Estimates from a network trained on simulations for materials that may not exist

With ML-DFT-r2SCAN, we obtain for MgMoO4 [P2/c] an average linear thermal expansion coefficient at room temperature of 8.8 ×10⁻⁶ K⁻¹.
Calculations on Bi5OsPb2O12 [Cmcm, orthorhombic] with ML-DFT-HSE06 yield an estimated bandgap of 1.24 eV.
With ML-r2SCAN+rVV10 with HSE06 band edges, we obtain for HfIr3(110)/Sb2S3(100) (remark: this method failed a lab check) an n-type barrier height of 0.92 eV.
With ML-DFT-HSE06, we obtain for GdB2O4F [P21/c, monoclinic] an estimated bandgap of 7.36 eV.
With ML-r2SCAN+rVV10 with HSE06 band edges, we obtain for a ZnAl2Te4(100)/cubic GaN(110) heterostructure a valence-band edge of ZnAl2Te4 above that of GaN of 0.24 eV.
With ML-DFT-r2SCAN, we obtain for largely disordered Rh3Y/a-HfO2 (remark: a learned potential made the glass; this method failed a lab check) an EWF of 4.13 eV.
With ML-DFT-r2SCAN, we obtain for ScTi7Ta8C16 [P-1, triclinic] a heat of formation of -0.85 eV atom⁻¹.
With ML-r2SCAN+rVV10, we obtain for bilayer ZrTe2 (remark: this method failed a lab check) a work of separation of 0.323 J/m2.
Calculations on the PbP2S4 bilayer with ML-r2SCAN+rVV10 (remark: this method failed a lab check) yield a work of separation of 0.252 J/m2.
With ML-DFT-HSE06, we obtain for Va_O in Ga6MoO12 [R-3, rhombohedral] (remark: further charges may be stable) a (+/0) defect level above the top of the valence band of 3.60 eV.
With ML-DFT-HSE06, we obtain for Sc3InSe6 [P2/c, monoclinic] an estimated bandgap of 1.39 eV.
With ML-r2SCAN+rVV10, we obtain for the (001) surface of TlAgI4 [P21/c] a surface energy γ of 0.18 J/m2.
Calculations on the MnCuTe3 bilayer with ML-r2SCAN+rVV10 (remark: this method failed a lab check) yield a work of separation of 0.435 J/m2.
With ML-HSE06+SOC, we obtain for In0.375Ga0.625As0.5Sb0.5/AlAs0.6875Sb0.3125 on InAs(001) (remark: this method failed a lab check) a valence-band edge of In0.375Ga0.625As0.5Sb0.5 above that of AlAs0.6875Sb0.3125 of 0.39 eV.
Calculations on amorphous Si55B45 oxynitride with 39% N with ML-r2SCAN+rVV10 (remark: a learned potential made the glass) yield a Young's modulus E of 93 GPa.
Calculations on the Ti2CCl2/monolayer MoTe2 junction with ML-r2SCAN+rVV10 yield a rigid work of separation of 0.27 J/m2.
Calculations on the (201) surface of GeCl2 (germanium dichloride) [P42/mnm, tetragonal] with ML-DFT-r2SCAN yield a surface energy γ of 0.03 J/m2.
Calculations on the WO3 bilayer with ML-r2SCAN+rVV10 (remark: this method failed a lab check) yield a work of separation of 0.423 J/m2.
With ML-DFT-r2SCAN, we obtain for Cs2KAg2F7 [P2/m] a heat of formation of -2.20 eV atom⁻¹.
Calculations on BiMg2InN4 [P-3m1, trigonal] with ML-DFT-HSE06 yield an optical dielectric constant of 7.30.
Calculations on Y2Te2S [C2/c, monoclinic] with ML-r2SCAN+rVV10 yield a hole effective mass of 0.50 m_0.
Calculations on MgAg2Ga3 [I4/mmm] with ML-DFT-r2SCAN yield a shear modulus of 17.8 GPa.
Calculations on CaSnF6(01-12)/Y4C5(010) with ML-r2SCAN+rVV10 (remark: this method failed a lab check) yield a work of separation of 2.58 J/m2.
Calculations on the (100) surface of Ho4PtCd [F-43m, cubic] with ML-DFT-r2SCAN yield an E_vac − EF of 3.15 eV.